Compound & Symmetry & System & Method & Remark & Result \\
\hline
a-Er0.7Zn0.3O1.35 on top of GaN & - & - & ML-r2SCAN with hybrid band edges & a learned potential made the glass; this method failed a lab check; 4f levels left out & electron barrier 0.77 eV \\
Ba2Ge6O13 & No. 15 & - & ML-r2SCAN+U & - & bulk modulus 89 GPa \\
Mg2TiPaN4 & P2/m & - & ML-r²SCAN & - & formation energy -1.46 eV/atom \\
LaRh2/3C-SiC(001) stack & - & - & ML-r2SCAN with HSE06 band edges & this method failed a lab check & electron barrier 0.70 eV \\
Tm2SnS5 & No. 44 & - & ML-HSE & - & electronic permittivity 5.38 \\
a-ZrO2 with a crystalline Zr3W overlayer, interfacial oxygen 4.5 nm⁻² & - & - & ML-r²SCAN & a learned potential made the glass; this method failed a lab check & effective work function 3.59 eV \\
stack of two Pb3As2Te6 monolayers & - & - & ML-r2SCAN+rVV10 & this method failed a lab check & work of separation 0.349 J/m² \\
amorphous As47La30Al23 oxide & - & - & ML-r²SCAN & a learned potential made the glass & predicted gap with tail states 3.86 eV \\
SrMgB21Ru49 & P63mc & - & ML-r²SCAN & - & plasma frequency 2.19 eV \\
CuAl2Se4 & No. 227 & - & ML-r²SCAN & - & plasma frequency 2.60 eV \\
La2BiTe & I41/amd & - & ML-r²SCAN & - & formation energy -1.62 eV/atom \\
amorphous hafnium silicon oxynitride (Hf0.55Si0.45O1.556N0.296) & - & - & ML-r2SCAN+rVV10 & a learned potential made the glass & density 6.43 g/cm³ \\
BaSnO3/LaScO3 heterojunction grown on KTaO3(001) & - & - & an ML model of a dielectric-dependent hybrid+SOC & this method failed a lab check & hole barrier from the first layer into the second -0.70 eV \\
VSe2Br2 & No. 147 & (0001) slab & ML-r²SCAN & - & ionization potential 5.84 eV \\
1L ZrS3/HfN(100) & - & - & ML-r2SCAN+rVV10 with HSE06 band edges & this method failed a lab check & electron barrier 0.14 eV \\
amorphous magnesium silicon oxynitride (Mg0.85Si0.15O0.88N0.18) & - & - & ML-r2SCAN+rVV10 & a learned potential made the glass & formation energy -2.55 eV/atom \\
Na3(NO3)2(N3) & No. 36 & Na diffusion via vacancies, ion charge: 1, path: the easiest & ML-HSE06 on a learned potential's paths & - & migration barrier 0.41 eV \\
Li2Ca2Zn15 & P-4m2 & (110) surface & ML-r²SCAN & - & surface energy 1.01 J/m2 \\
AlAs & No. 216 & P_As defect, in the growth regime where the defect forms most readily & ML-r2SCAN with HSE06 band edges & further charges may be stable & formation energy with Fermi level in mid gap 0.11 eV \\
1L SnSe/TiC(100) & - & - & ML-r2SCAN+rVV10 with HSE06 band edges & this method failed a lab check & electron barrier 1.07 eV \\
CuTe/GaN(0001) stack & - & - & ML-r²SCAN & - & interface energy 1.49 J/m² \\
AuAsO4 & No. 15 & Ge_As defect & ML-r2SCAN with HSE06 band edges & further charges may be stable & transition level above valence band (0/-1) 1.43 eV \\
Tb/ZnO(000-1) stack & - & - & ML-r2SCAN with HSE06 band edges & this method failed a lab check; 4f levels left out & electron barrier -0.10 eV \\
amorphous silicon tungsten oxide (W/(Si+W) = 0.49) & - & - & ML-r2SCAN+rVV10 & a learned potential made the glass & density 4.01 g/cm³ \\
Ca5TaN5 & No. 57 & - & ML-r²SCAN & - & hole mass 4.5 m_e \\
CuZn(110) on top of MoB2(10−14) (rhombohedral MoB2 type) & - & - & ML-r2SCAN+rVV10 & this method failed a lab check & work of separation 2.91 J/m² \\
amorphous W5Se75Te20 & - & - & ML-r2SCAN+rVV10 & a learned potential made the glass & formation energy 0.04 eV/atom \\
Cs2GdScS4 & No. 164 & - & ML-r2SCAN+rVV10 & - & mean lattice thermal conductivity with one isotope of each element at 300 K by the Boltzmann equation in r2SCAN 3.3 W/(m K) \\
W5PtC4 & No. 187 & (10-11) slab & ML-r²SCAN & - & surface energy 3.42 J/m2 \\
Cs4P6As5Sb6 & F23 & temperature: 300 & ML-r²SCAN & - & mean lattice thermal conductivity with one isotope of each element at 300 K by the Boltzmann equation in r2SCAN 0.247 W/(m K) \\
Sc2AlVSe6 & R3 & - & ML-r2SCAN+U & without LO-TO splitting & highest zone-center phonon 305 cm-1 \\
Cs2PtSe2 & No. 71 & T = 300 K & ML-r2SCAN+rVV10 & - & isotopically pure lattice thermal conductivity 2.41 W/(m K) \\